Properties predicted by machine learning (not simulated directly):

When Cu(001) on top of litharge-structured PbO(001) is calculated with ML-r2SCAN+rVV10 (remark: this method failed a lab check), the wetting angle is 128 °. We ran ML-r2SCAN+rVV10 on Au(001) on top of rock salt-structured ScN(001) (remark: this method failed a lab check) and found that its wetting angle is 92 °. When V(110) on top of N-terminated ε-Fe2N-structured Ta2N(11−21) is calculated with ML-r2SCAN+rVV10 (remark: this method failed a lab check), the wetting angle is 55 °. We ran ML-r2SCAN+rVV10 on Au(001) on top of C-terminated antiperovskite-structured Ti3AlC(001) (remark: this method failed a lab check) and found that its wetting angle is 15 °. We ran ML-r2SCAN+rVV10 on Pd(001) on top of fluorite-structured ThO2(111) (remark: this method failed a lab check) and found that its wetting angle is 109 °. When Al3Sc(111) on top of B-type pentoxide-structured Nb2O5(111) is calculated with ML-r2SCAN+rVV10 (remark: this method failed a lab check), the wetting angle is 92 °. When Os(0001) on top of Hf-terminated orthorhombic perovskite-structured SrHfO3(101) is calculated with ML-r2SCAN+rVV10 (remark: this method failed a lab check), the wetting angle is 124 °. When Al(111) on top of CuAl2-structured W2B(101) is calculated with ML-r2SCAN+rVV10 (remark: this method failed a lab check), the wetting angle is 0 °. We ran ML-r2SCAN+rVV10 on Cu3Au(111) on top of Sr-terminated orthorhombic perovskite-structured SrHfO3(101) (remark: this method failed a lab check) and found that its wetting angle is 113 °. When Ta(110) on top of ruthenium diboride-structured RuB2(110) is calculated with ML-r2SCAN+rVV10 (remark: this method failed a lab check), the wetting angle is 38 °. We ran ML-r2SCAN+rVV10 on Pd(001) on top of andalusite-structured Al2SiO5(001) (remark: this method failed a lab check) and found that its wetting angle is 120 °. When Cd(0001) on top of scheelite-structured HfGeO4(112) is calculated with ML-r2SCAN+rVV10 (remark: this method failed a lab check), the wetting angle is 0 °.